| crystal | space group | case | theory | remark | result |
|---|---|---|---|---|---|
| KAuHf4 | P4/nmm, No. 129 | - | ML-r2SCAN+rVV10 | - | G 25.0 GPa |
| Tb2Zn4FeCo | Immm, No. 71 | - | ML-DFT-r2SCAN | 4f levels left out | predicted energy gap 0.00 eV |
| Pd5AuSb | P4/mmm, No. 123 | (100) slab | ML-DFT-r2SCAN | - | surface energy σ 1.37 J m⁻² |
| CdGa2HfTe6 | P-1, No. 2 | - | ML-r2SCAN+rVV10 | - | bulk modulus B 27.6 GPa |